ML estimates for real and hypothetical materials

Compound & Functional & Remark & Unrelaxed work of separation [J m-2] \\
\hline
largely disordered PtTi–Al$_{2}$O$_{3}$ interface & ML-r2SCAN & a learned potential made the glass & 3.52 \\
MgTa–SiO$_{2}$ interface & ML-r2SCAN & a learned potential made the glass & 1.28 \\
crystalline NbTaC2 on amorphous Al2O3 with 4.5 O/nm² between them & ML-r2SCAN & a learned potential made the glass & 2.25 \\
La$_{3}$Sb–Al$_{2}$O$_{3}$ interface, with 2 O/nm² at the interface & ML-r2SCAN & a learned potential made the glass & 3.07 \\
Ca3Au on amorphous Al2O3 with 2 O/nm² between them & ML-r2SCAN & a learned potential made the glass & 2.61 \\
AlW–Al$_{2}$O$_{3}$ interface, with 4.5 O/nm² at the interface & ML-r2SCAN & a learned potential made the glass & 2.40 \\
crystalline AuNb–HfO$_{2}$ interface & ML-r2SCAN & a learned potential made the glass & 2.74 \\
MgTi–SiO$_{2}$ interface & ML-r2SCAN & a learned potential made the glass & 1.36 \\
crystalline HfWC$_{2}$–ZrO$_{2}$ interface, with 2 O/nm² at the interface & ML-r2SCAN & a learned potential made the glass & 3.95 \\
crystalline IrMo–Al$_{2}$O$_{3}$ interface, with 4.5 O/nm² at the interface & ML-r2SCAN & a learned potential made the glass & 2.18 \\
crystalline Ag$_{3}$Nb–ZrO$_{2}$ interface & ML-r2SCAN & a learned potential made the glass & 1.82 \\
Fe$_{3}$Au–HfO$_{2}$ interface & ML-r2SCAN & a learned potential made the glass & 1.19 \\
Y$_{3}$Nb–Al$_{2}$O$_{3}$ interface & ML-r2SCAN & a learned potential made the glass & 3.91 \\
crystalline AuNb–HfSiO$_{4}$ interface & ML-r2SCAN & a learned potential made the glass & 1.69 \\
BiMo–HfO$_{2}$ interface, with 2 O/nm² at the interface & ML-r2SCAN & a learned potential made the glass & 1.15 \\
Cr$_{3}$Mo–Al$_{2}$O$_{3}$ interface & ML-r2SCAN & a learned potential made the glass & 2.49 \\
Y$_{3}$Ti–SiO$_{2}$ interface & ML-r2SCAN & a learned potential made the glass & 3.59 \\
Ru$_{3}$Sr–SiO$_{2}$ interface & ML-r2SCAN & a learned potential made the glass & 1.84 \\
Ca$_{3}$V–HfO$_{2}$ interface & ML-r2SCAN & a learned potential made the glass & 3.02 \\
NbCo–HfSiO$_{4}$ interface & ML-r2SCAN & a learned potential made the glass & 1.87 \\
Ir$_{3}$Ag–Al$_{2}$O$_{3}$ interface, with 4.5 O/nm² at the interface & ML-r2SCAN & a learned potential made the glass & 1.90 \\
Y3Zr on amorphous HfO2 & ML-r2SCAN & a learned potential made the glass & 3.88 \\
crystalline Ni$_{3}$Ti–HfO$_{2}$ interface, with 7 O/nm² at the interface & ML-r2SCAN & a learned potential made the glass & 3.93 \\
AuCo on amorphous SiO2 & ML-r2SCAN & a learned potential made the glass & 0.07 \\